Pm-3m YAg(100) on R-3m Sb2Te2Se(0001) | ML-r2SCAN+rVV10 with HSE06 band edges (remark: this method failed a lab check) | Schottky barrier height for electrons -0.21 eV
Cl6 S1 Tl2 (Fm-3m), (001)-oriented surface | ML-DFT (r2SCAN) | ionization energy 6.97 eV
Pd3 S8 Ta2 (Pbam), (010)-oriented surface, from the bulk band edges | ML-DFT (r2SCAN) | ionization energy 5.87 eV
Ti(0001)–N-terminated Ta2N(−12−11) interface | ML-r2SCAN+rVV10 (remark: this method failed a lab check) | work of separation (WoS) 4.82 J/m2